# Learned estimates of DFT results for known or invented materials (not first-principles results)

We ran ML-r2SCAN on MgBe₄TeSe₄ (Cc) and found that its high-frequency relative permittivity is 5.54.